BaPd2Au3 (10-10) (No. 191) was studied in an ML model of the study of adsorption in HSE06 (starting from r²SCAN's structures), where its HSE06 adsorption energy of O equals 1.08 eV. Within ML-RPBE, Nb5As2Se2 (10-1) (No. 12) is found to have a DFT (RPBE) adsorption energy for O* of -0.71 eV. The (110) surface of WCr3 (Fm-3m) was studied in an ML model of the study of adsorption in HSE06+D4 (starting from r²SCAN's structures), where its HSE06-D4 Ead of O equals -2.29 eV. Within ML-r²SCAN, VPd6Sn (001) (No. 123) is found to have a r²SCAN adsorption energy of H of -0.44 eV. Within ML-r²SCAN, Ir4YAl4 (104) (No. 116) is found to have a r²SCAN adsorption energy of O of -1.49 eV. Within ML-r²SCAN, LiReO4 (02-21) (No. 152) is found to have a r²SCAN adsorption energy of H of 0.39 eV. Within ML-RPBE, VGaSn (001) (No. 141) is found to have a DFT (RPBE) adsorption energy for H* of 0.10 eV. Within ML-BEEF-vdW, on RPBE's structures, La2PbAs (010) (No. 63) is found to have a BEEF-vdW oxygen adsorption energy E_ads of -1.78 eV. CaSn2Sb2 (114) (No. 139) was studied in ML-RPBE, where its DFT (RPBE) adsorption energy for H* equals 0.29 eV. RbUBr6 (11-20) (No. 148) was studied in ML-RPBE, where its RPBE adsorption energy of OH equals 1.21 eV. Ga2AlAsSe3 (1-10) (No. 1) was studied in ML-RPBE, where its RPBE adsorption energy of OH equals -0.21 eV. Within ML-r²SCAN, the (010) surface of Cs3IO5 (Cmcm) is found to have a r²SCAN adsorption energy of F of 0.68 eV.